Surrogate-model predictions

| Compound | Theory | Remark | Result |
|---|---|---|---|
| Pm-3m ScPd3(110) on Cmcm BaPdS2(110) | surrogate r2SCAN+rVV10 | this method failed a lab check: work of separation | interface separation energy 1.67 J/m^2 |
| TiN(001)–NiSi2(111) (fluorite structure) interface | surrogate r2SCAN+rVV10 | this method has passed no lab check, and failed one on pairs that react | work of interfacial separation per unit area 1.7 J/m^2 |
| film of Ag2F(01-11) on Rb2Te(110) | surrogate r2SCAN+rVV10 | this method failed a lab check: work of separation | interface separation energy 0.9 J/m^2 |
| Cmc21 Rb2S3(100) on Fd-3m La2Hf2O7(110) | surrogate r2SCAN+rVV10 | - | interface separation energy 0.5 J/m^2 |
| film of ZrN(100) on Ta2GaC(0001) | surrogate r2SCAN+rVV10 | - | interface separation energy 2.84 J/m^2 |
| film of KMgH3(100) on GaP(100) | surrogate r2SCAN+rVV10 | - | interface separation energy 0.98 J/m^2 |
| film of AgAlSe2(101) on cubic CuI(110) | surrogate r2SCAN+rVV10 | - | interface separation energy 0.22 J/m^2 |
| film of TmTl(111) on SrPd5(10-10) | surrogate r2SCAN+rVV10 | - | interface separation energy 3.75 J/m^2 |
| film of Pd3S(001) on InF3(10-14) | surrogate r2SCAN+rVV10 | this method failed a lab check: work of separation | interface separation energy 1.15 J/m^2 |
| film of TaNi2(110) on YGe(001) | surrogate r2SCAN+rVV10 | - | interface separation energy 2.79 J/m^2 |
| film of TaS2(0001) on K(111) | surrogate r2SCAN+rVV10 | - | interface separation energy 1.5 J/m^2 |
| film of Sc3InN(100) on NbSi2(10-10) | surrogate r2SCAN+rVV10 | - | interface separation energy 2.94 J/m^2 |
| film of NiS(11-20) on GdTaO4(001) | surrogate r2SCAN+rVV10 | this method failed a lab check: work of separation | interface separation energy 0.6 J/m^2 |
| film of TaAs2(20-1) on Ni3Ge(100) | surrogate r2SCAN+rVV10 | - | interface separation energy 3.79 J/m^2 |
| film of MgCu2(110) on Co2Si(100) | surrogate r2SCAN+rVV10 | - | interface separation energy 3.92 J/m^2 |
| Im-3m W(111) on Cmce CoGe2(111) | surrogate r2SCAN+rVV10 | - | interface separation energy 3.93 J/m^2 |